ML-r²SCAN+rVV10 gives Os(0001) on YF3(001) (β-YF3 structure) (remark: this method failed a lab check) a work of separation of 0.75 J/m^2.

ML-r²SCAN+rVV10 predicts that monolayer WSSe (S side down) on Ru(0001) has an energy per unit area to separate the interface into unrelaxed slabs of 1.46 J/m^2.

ML-RPBE gives the (101) surface of HoRhP in Pnma a DFT-RPBE adsorption energy E_ads of C of 2.73 eV.

ML-r²SCAN gives the (10-11) surface of Ba3LaRh2O9 in P-3m1 a surface energy σ of 1.01 J/m^2.

ML-r²SCAN+rVV10 gives monolayer TiS3 on Re(0001) an energy per unit area to separate the interface into unrelaxed slabs of 3.77 J/m^2.

ML-r²SCAN with HSE06 band edges predicts that a cesium vacancy defect in monoclinic Ag4Cs2S3 in C2/m, #12 (remark: further charges may be stable) has a (-/0) level relative to the valence band maximum of 0.03 eV.

ML-r²SCAN+rVV10 predicts that monoclinic Bi2Sr6AsS (102) in P21/c, #14 has a vacuum work function of 2.61 eV.

ML-r²SCAN predicts that amorphous Sb33P5Pb62 (remark: a learned potential made the glass) has a static k value of 32.6.

ML-r²SCAN and r²SCAN+rVV10 predicts that orthorhombic Cu7ZrGd7Ba8Se8S16 in Cmcm, #63 has an ε_inf of 6.93.

ML-r²SCAN+rVV10 predicts that orthorhombic AuTi5Ta14O38 in Imm2, #44 has a modulus of rigidity of 83 GPa.

ML-r²SCAN+rVV10 gives dilute-limit Ag incorporation in rhombohedral elemental antimony (Sb) in R-3m, #166 a solution energy relative to the elemental solute of 0.87 eV.

ML-r²SCAN gives orthorhombic In4Hf10GeTe4Se2 in Cmce, #64 a plasma energy of 2.11 eV.

ML-r²SCAN predicts that a crystalline ScTaN2 electrode on amorphous HfSiO4, with 2 O/nm² at the interface (remark: a learned potential made the glass; this method failed a lab check) has an EWF of 4.34 eV.

an ML model of a dielectric-dependent hybrid with spin–orbit coupling predicts that β-Al1.25In0.5Ga0.25O3/β-In0.25Ga1.75O3 grown on β-Al1.25In0.5Ga0.25O3(010) (remark: this method failed a lab check) has an E_c(second layer) - E_c(first layer) of -0.63 eV.

ML-r²SCAN+rVV10 gives non-crystalline zinc silicon sodium oxide (Si/(Zn+Si+Na) = 0.39, Na/(Zn+Si+Na) = 0.11) (remark: a learned potential made the glass) a formation energy of -2.31 eV per atom.

ML-r²SCAN gives tetragonal Co4YB4 (110) in P42/nmc, #137 a vacuum work function of 3.20 eV.